Calculated results with some random noise added

When In on Ga's site next to interstitial Ga in β-Ga2O3 (C2/m) is calculated with approximate HSE06 hybrid DFT, the (3+/+) defect level above the top of the valence band is 3.31 eV.
We ran approximate HSE06 hybrid DFT on Sr on Hf's site next to interstitial H in HfZrO4 (Pc) (an ordered alloy) (remark: the host may rearrange around Sr_Hf–H_i(+2); the host may rearrange around Sr_Hf(+2)) and found that its Eb (Fermi level at the host's own trapped hole's level, positive if bound) is 0.03 eV.
When a nearest-neighbor Sb_Ge–Al_Ge pair in Ge is calculated with approximate HSE06 hybrid DFT, the Eb (Al_Ge′ + Sb_Ge^{•} -> (Al_Ge–Sb_Ge)^{×}, positive if bound) is 0.73 eV.
When a nearest-neighbor V_O–V_Hf pair in ferroelectric orthorhombic HfO2 is calculated with approximate HSE06 hybrid DFT (remark: v_Hf–v_O(-6) may not be converged; v_Hf(-4) may not be converged; v_Hf can rearrange into a lower defect), the Eb (V_Hf′′′′ + V_O′′ -> (V_Hf–V_O)′′′′′′, positive if bound) is -0.62 eV.
When a nearest-neighbor C_Si–C_Si pair in α-quartz SiO2 (P3221, #154) is calculated with approximate HSE06 hybrid DFT (remark: C_Si–C_Si(0) may not be converged), the (+/0) defect level above the top of the valence band is 2.42 eV.
When V_Si-mediated O_Si diffusion in 3C-SiC (F-43m, #216) (q = 0, unpaired electrons: 2) is calculated with approximate r2SCAN meta-GGA (remark: The search reached its limit of time before it had tried every likely hop, so a lower path is likelier than usual; In r2SCAN the search met a form with two or more host atoms on other elements' sites, 4.7 eV under the path's top; The r2SCAN search in 128 sites also met a path whose top is at only about 6.1 eV; If the spin changes on the way, to 0 unpaired electrons, the barrier in r2SCAN could be as low as 4.90 eV, or lower if opposite spins part; If the spin changes on the way, to 0 unpaired electrons, the barrier in HSE06 could be as low as 5.23 eV, or lower if opposite spins part; In r2SCAN, in the smaller cell, this record's own spin lies at only 5.03 eV at the highest saddle of the path with 0 unpaired electrons), the migration barrier in all three dimensions is 6.57 eV.
When a nearest-neighbor V_O–Hf_La pair in hexagonal La2O3 is calculated with approximate HSE06 hybrid DFT, the Eb (Fermi level at the conduction band minimum, positive if bound) is 0.53 eV.
We ran approximate HSE06 hybrid DFT on a nearest-neighbor N_O–C_Al pair in alpha-Al2O3 (R-3c, #167) (remark: C_Al–N_O(-4) has rearranged away from the named sites; C_Al–N_O(-4) may not be converged; C_Al–N_O(-6) can rearrange into a lower defect; C_Al–N_O(-6) has rearranged away from the named sites; some electrons of C_Al–N_O(-6) may be the host's own; C_Al–N_O(-6) may not be converged; the host may rearrange around C_Al–N_O(-6); the host may rearrange around C_Al–N_O(-4)) and found that its (4-/6-) defect level above the top of the valence band is 8.22 eV.
When a nearest-neighbor O_i–Nb_Zr pair in monoclinic ZrO2 is calculated with approximate HSE06 hybrid DFT, the Eb (neutral pair from neutral constituents, positive if bound) is 1.28 eV.
When migration of the N interstitial in bixbyite In2O3 (Ia-3, #206) (q = +3) is calculated with approximate HSE06 hybrid DFT, the migration barrier in all three dimensions is 0.83 eV.
We ran approximate HSE06 hybrid DFT on a nearest-neighbor Zn_Al–C_N pair in AlN and found that its Eb (C_N^{×} + Zn_Al′ -> (C_N–Zn_Al)′, positive if bound) is 0.27 eV.
When Sc_Mg in MgO is calculated with approximate HSE06 hybrid DFT, the (+/0) defect level above the top of the valence band is 5.91 eV.
When migration of the Hf interstitial in bixbyite Sc2O3 (Ia-3, #206) (q = +4) is calculated with approximate HSE06 hybrid DFT (remark: In r2SCAN another form that isn't compact lies up to 0.1 eV below the one that the barrier counts from), the migration barrier in all three dimensions is 2.63 eV.
We ran approximate HSE06 hybrid DFT on As on N's site next to Mn on Ga's site in wurtzite GaN (P63mc) and found that its (+/0) defect level above the top of the valence band is 0.7 eV.
When a nearest-neighbor Nb_Ti–F_O pair in rutile (TiO2) is calculated with approximate HSE06 hybrid DFT (remark: sensitive to the host's soft mode), the Eb (F_O^{•} + Nb_Ti^{•} -> (F_O–Nb_Ti)^{••}, positive if bound) is -0.16 eV.